Machine-learning estimates for known or invented materials (not simulated directly)

Q: What does ML-r²SCAN+rVV10 give for C₂₈H₂₄ZnN₁₈ (space group P1̄, No. 2)?
A: The stiffness coefficient c13 is 11 GPa.

Task: estimate the ML-r²SCAN result for Ca₁₆Ta₈V₁₆In₇Au (space group P4̄, No. 81).
Answer: stiffness coefficient c13 34 GPa